# Surrogate-model predictions for materials that may not exist (not first-principles results)

## rhombohedral SrBaSbI [R-3m]
ML-r2SCAN+rVV10 results
electron band mass: 0.5 m₀